Predictions of a model fitted to DFT for real and hypothetical materials:

## Mg2NF (I41/amd), V on Mg's site
ML-DD-RSH-CAM results
remark: further charges may be stable
transition level above valence band (+1/0): 3.22 eV

## HfAg2O3 (No. 36), v_Hf
ML-r2SCAN+rVV10 with HSE06 band edges results
remark: further charges may be stable
transition level above valence band (+1/0): 0.58 eV